Approximate values from a learned model

[ML-r2SCAN with HSE06 band edges] TaIr₃/AlN(0001) stack (remark: this method failed a lab check): φBn = 3.32 eV
[ML-DFT (r2SCAN)] Y₆AgRh₅ [Cmmm]: bare plasma frequency ωpl = 4.32 eV
[ML-DFT (r2SCAN)] RaCdSiS₄ [Ama2]: bulk modulus K = 34.5 GPa
[ML-DFT (r2SCAN)] Li₄Cu₄Si₃CS₁₂ [P1]: optical dielectric constant calculated with r2SCAN = 5.94
[ML-r2SCAN+rVV10] Pm-3m YPt3(100) on Fm-3m Ar(111), fit 2 (remark: this method failed a lab check): work of separation (WoS) = 0.22 J m-2
[ML-r2SCAN+rVV10 with HSE06 band edges] R-3m KLuS2(0001) on Cmm2 V2MoO8(010): valence band lineup (KLuS₂ measured from V₂MoO₈) = 1.62 eV
[ML-r2SCAN and r2SCAN+rVV10] ThPtSe₄Br₂Cl₂ [P1̄]: high-frequency dielectric constant ε∞ = 5.70
[ML-r2SCAN with HSE06 band edges] ZrGa2 on c-BN(001) (remark: this method failed a lab check): φBn = 3.11 eV
[ML-r2SCAN+U] Mn2Nb3VO12 [Pc]: hole mass = 8.6 m0
[ML-DFT (r2SCAN)] KAg₂Be₂F₇ [R32]: predicted electronic band gap = 2.88 eV
[ML-r2SCAN+rVV10] amorphous Sb10Te51Se39 (remark: a learned potential made the glass): ΔE_form = 0.05 eV/atom
[ML-r2SCAN+rVV10] Fe(110)/single-layer GaTe junction: unrelaxed separation energy per unit area = 1.20 J m-2
[ML-DFT (r2SCAN)] AgNiGaF₆ [P3̄1c]: high-frequency dielectric constant ε∞ = 2.41
[ML-hybrid DFT (HSE06)] BaNbF5 [P212121]: high-frequency dielectric constant ε∞ = 2.58
[ML-r2SCAN+rVV10] ordered CaTe₀.₇₅S₀.₂₅ [P1]: bulk modulus K = 36.5 GPa
[ML-DFT (r2SCAN)] La2Ni16Zn [R3m]: formation enthalpy = -0.15 eV/atom
[ML-r2SCAN+rVV10] InAlGeSi₂As₂ [R3m], temperature: 300: direction-averaged phonon thermal conductivity of the isotopically pure crystal at 300 K from the Boltzmann transport equation with r2SCAN = 33 W/(m K)
[ML-r2SCAN, quasi-harmonic to first order] Mg₃TlC [Pm3̄m]: mean linear thermal expansion coefficient at 300 K from r2SCAN = 14.5 ppm/K
[ML-DFT (r2SCAN)] VWRu2 [P4/mmm]: formation enthalpy = -0.11 eV/atom
[ML-DFT (r2SCAN)] Hf2GaSi2 [P4/mbm], (201) surface: vacuum work function = 4.24 eV
[ML-r2SCAN+rVV10] a-GeTeSe (atomic ratio Ge:Te:Se = 8:81:11) (remark: a learned potential made the glass): E-modulus = 18.5 GPa
[ML-DFT (r2SCAN)] ZrSeTe [C2/m]: bare plasma frequency ωpl = 0.93 eV
[ML-HSE06 + spin-orbit coupling] AlSb/Al0.6875Ga0.3125As0.4375Sb0.5625 on InP(001) (remark: this method failed a lab check): valence band lineup (AlSb measured from Al₀.₆₈₇₅Ga₀.₃₁₂₅As₀.₄₃₇₅Sb₀.₅₆₂₅) = 0.28 eV
[ML-DFT (r2SCAN)] K₂MgBeP₂ [P2/m]: hole mass = 0.93 m0